Estimates, from a fitted model

Columns: ML-estimated band gap [eV]; ML-estimated bulk modulus [GPa]; ML-estimated volume per atom [Å³]; ML-estimated Debye temperature θ_D [K]; ML-estimated melting point [K]
CrLaN2 is 0.8 160 13.1 460 2000
SrSiS3 is 4.0 38 24 290 1300
Mo4Pr2O11 is 0.8 140 12.8 440 1800
TaClO2 is 3.7 61 17.1 280 1500
MoAg2Se4 is 1.3 19 26 150 810
SiInC3H11O is 4.7 11 10.9 250 380
Sn2YIO9 is 3.4 140 12.8 440 1500
NbRbCs2Se4 is 2.6 15 39 120 1100
orthorhombic Bi2TeOI2 (Pnma, orthorhombic) is 0.8 28 31 130 790
KAgCl2 is 4.3 27 25 190 730
Ca6S17Sb6 is 1.8 35 25 250 1000
Sb8I1.6Br0.4O11 is 2.6 31 19.5 210 970
hexagonal Ga2BP3O12 (P6_3/m, hexagonal) is 6.9 51 11.9 480 1200
Ge0.55TePb0.45 is 0.47 32 30 160 820
ZrSiS4 is 2.8 45 22 320 1500
C4H19Cs19Hg1.4Cd5.6N4Se19 is 2.3 16 26 140 710
LiSb(IO3)4 is 3.9 33 14.8 240 770
GaZn2CsO4 is 3.9 90 15.3 340 1700
Sr3ErNb3O12 is 4.2 130 13.4 440 1900
CdMn6CaGe2N8 is 2.0 130 12.6 480 1600
orthorhombic NdMnH0.01O2.99 (Pnma, orthorhombic) is 1.2 140 11.9 440 2100
RbEr0.05La0.95Se2 is 3.1 35 33 200 1600
MgLi2F4 is 11.8 68 10.0 580 1100
Ga0.5B0.5Sb is 0.9 78 23 340 1000
Ca3Ga3N5 is 2.9 120 13.7 500 1800
Sc5Tb3O12 is 5.5 180 12.5 560 2400
tetragonal Zn0.57Cd2.43P2 (P4_2/nmc, tetragonal) is 0.80 65 22 240 1100
FeSm4YbS9 is 1.2 71 22 280 1700
GaSe0.11Te0.89 is 1.6 33 29 190 1100
Ge0.7Sn0.3Se2 is 2.1 20 28 180 880
Sb0.06Bi1.94O3 is 2.9 57 16.5 230 1100
Ce4Ba3Al2Se6S6 is 2.4 50 27 240 1700